# Properties predicted by machine learning for known or invented materials (not first-principles results)

Calculations on rhombohedral MgCdSn₂S₆O₂₄ (R3, #146) with ML-HSE06 hybrid DFT yield an optical dielectric constant of 2.52.

With ML-PBEsol+U, we obtain for monoclinic ReCdBa₂O₆ (P2₁/c, #14) an optical dielectric constant of 6.49.